Rough figures, taken from calculations and perturbed at random

When a substitutional Ge impurity neighboring a substitutional Se impurity in silicon-I is calculated with approximate hybrid DFT (HSE06), the trap level E_t − E_v (+/0) is 1.41 eV.
We ran approximate hybrid DFT (HSE06) on Sn on the Hf site neighboring W on the Hf site in baddeleyite-type hafnia and found that its trap level E_t − E_v (2+/+) is 2.71 eV.
We ran approximate hybrid DFT (HSE06) on Si on the Ga site neighboring an In vacancy defect in monoclinic IGZO (InGaZnO₄) in P2/m (alloy in an ordered configuration) (remark: Si_Ga–v_In(+2) can rearrange into a lower defect; the host may rearrange around Si_Ga–v_In(+2); a lower state of Si_Ga–v_In(+2) may be missing; Si_Ga–v_In(+1) can rearrange into a lower defect; the host may rearrange around Si_Ga–v_In(+1); Si_Ga–v_In can rearrange into a lower defect) and found that its trap level E_t − E_v (2+/+) is 0.68 eV.
When F on O's site next to Ga on Zr's site in monoclinic ZrO2 in P21/c is calculated with approximate hybrid DFT (HSE06), the trap level E_t − E_v (+/0) is 0.55 eV.
We ran approximate hybrid DFT (HSE06) on Si on the Al site neighboring Zr on the Al site in α-aluminum oxide and found that its trap level E_t − E_v (2+/0) is 5.52 eV.
We ran approximate hybrid DFT (HSE06) on Ga on the Hf site neighboring La on the Hf site in monoclinic ordered Hf₀.₅Zr₀.₅O₂ in Pc (alloy in an ordered configuration) (remark: the host may rearrange around Ga_Hf–La_Hf(0)) and found that its trap level E_t − E_v (0/2-) is 1.54 eV.
We ran approximate hybrid DFT (HSE06) on Ge on the La site neighboring Zr on the La site in hexagonal lanthana in P3̄m1 (remark: Ge_La–Zr_La(0) has rearranged away from the named sites; the host may rearrange around Ge_La–Zr_La(0)) and found that its trap level E_t − E_v (2+/0) is 3.37 eV.
When C on Si's site next to interstitial Na in alpha-quartz SiO2 in P3221 is calculated with approximate hybrid DFT (HSE06) (remark: C_Si–Na_i can rearrange into a lower defect), the trap level E_t − E_v (+/0) is 6.47 eV.